Properties predicted by machine learning for possibly hypothetical materials (not simulated directly).

With ML-r2SCAN, we obtain for non-crystalline Ta–H (77 at.% Ta and 23 at.% H, density 2.329 g/cm³) (remark: a learned potential made the glass) a static relative permittivity ε<sub>r</sub> of 17.3.
Calculations on non-crystalline lanthanum silicon aluminum zirconium oxide (Si/(La+Si+Al+Zr) = 0.12, Al/(La+Si+Al+Zr) = 0.05, Zr/(La+Si+Al+Zr) = 0.03) with ML-r2SCAN (remark: a learned potential made the glass) yield a static relative permittivity ε<sub>r</sub> of 23.2.
With ML-r2SCAN, we obtain for non-crystalline silicon titanium lanthanum oxide (Ti/(Si+Ti+La) = 0.09, La/(Si+Ti+La) = 0.04) (remark: a learned potential made the glass) a static relative permittivity ε<sub>r</sub> of 4.77.
With ML-r2SCAN, we obtain for non-crystalline In-Sn-Ga-O (cation ratio In:Sn:Ga = 47:39:14) (remark: a learned potential made the glass) a static relative permittivity ε<sub>r</sub> of 15.1.
With ML-r2SCAN, we obtain for non-crystalline Sn-Al-O-N (cation ratio Sn:Al = 59:41, N/(N+O) = 0.2) (remark: a learned potential made the glass) a static relative permittivity ε<sub>r</sub> of 15.0.
With ML-r2SCAN, we obtain for amorphous Zn77Zr23 oxynitride with 27% N (remark: a learned potential made the glass) a static relative permittivity ε<sub>r</sub> of 17.3.
With ML-r2SCAN, we obtain for non-crystalline ScTaO<sub>x</sub> (Sc:Ta = 56:44) (remark: a learned potential made the glass) a static relative permittivity ε<sub>r</sub> of 20.4.
Calculations on non-crystalline Si-Al-Y-O-N (cation ratio Si:Al:Y = 70:17:13, N/(N+O) = 0.23) with ML-r2SCAN (remark: a learned potential made the glass) yield a static relative permittivity ε<sub>r</sub> of 7.37.
With ML-r2SCAN, we obtain for non-crystalline TaGaLaO<sub>x</sub> (Ta:Ga:La = 71:20:9) (remark: a learned potential made the glass) a static relative permittivity ε<sub>r</sub> of 16.9.
Calculations on amorphous Ni75Y21Ti4 oxide with ML-r2SCAN (remark: a learned potential made the glass) yield a static relative permittivity ε<sub>r</sub> of 14.9.
With ML-r2SCAN, we obtain for non-crystalline As–Te–Se (31 at.% As, 23 at.% Te and 46 at.% Se) (remark: a learned potential made the glass) a static relative permittivity ε<sub>r</sub> of 15.9.
With ML-r2SCAN, we obtain for non-crystalline Hf-Ti-O-N (cation ratio Hf:Ti = 86:14, N/(N+O) = 0.31) (remark: a learned potential made the glass) a static relative permittivity ε<sub>r</sub> of 24.2.
With ML-r2SCAN, we obtain for non-crystalline tin silicon oxide (Si/(Sn+Si) = 0.47) (remark: a learned potential made the glass) a static relative permittivity ε<sub>r</sub> of 8.5.
Calculations on non-crystalline ZrTaNbO<sub>x</sub> (Zr:Ta:Nb = 49:33:18) with ML-r2SCAN (remark: a learned potential made the glass) yield a static relative permittivity ε<sub>r</sub> of 21.7.
With ML-r2SCAN, we obtain for non-crystalline TiTaLuO<sub>x</sub> (Ti:Ta:Lu = 70:24:6) (remark: a learned potential made the glass) a static relative permittivity ε<sub>r</sub> of 26.2.
Calculations on non-crystalline SiYPZnO<sub>x</sub> (Si:Y:P:Zn = 62:14:13:11) with ML-r2SCAN (remark: a learned potential made the glass) yield a static relative permittivity ε<sub>r</sub> of 6.00.
With ML-r2SCAN, we obtain for non-crystalline Si–As–Te–Se (13 at.% Si, 39 at.% As, 13 at.% Te and 35 at.% Se) (remark: a learned potential made the glass) a static relative permittivity ε<sub>r</sub> of 10.7.
With ML-r2SCAN, we obtain for amorphous Si66B30Al4 oxide (remark: a learned potential made the glass) a static relative permittivity ε<sub>r</sub> of 3.71.
With ML-r2SCAN, we obtain for amorphous Si58O42 oxynitride with 45% N (remark: a learned potential made the glass) a static relative permittivity ε<sub>r</sub> of 5.76.
Calculations on non-crystalline SnWO<sub>x</sub> (Sn:W = 75:25) with ML-r2SCAN (remark: a learned potential made the glass) yield a static relative permittivity ε<sub>r</sub> of 14.1.
With ML-r2SCAN, we obtain for non-crystalline Ge–Sb–B–Se (21 at.% Ge, 11 at.% Sb, 4 at.% B and 64 at.% Se) (remark: a learned potential made the glass) a static relative permittivity ε<sub>r</sub> of 10.9.
With ML-r2SCAN, we obtain for amorphous Zr76La24 oxynitride with 48% N (remark: a learned potential made the glass) a static relative permittivity ε<sub>r</sub> of 28.5.
Calculations on non-crystalline Ta-Sr-Si-O-N (cation ratio Ta:Sr:Si = 60:29:11, N/(N+O) = 0.43) with ML-r2SCAN (remark: a learned potential made the glass) yield a static relative permittivity ε<sub>r</sub> of 17.3.
Calculations on amorphous Si38Al36N16Ge10 oxide with ML-r2SCAN (remark: a learned potential made the glass) yield a static relative permittivity ε<sub>r</sub> of 5.65.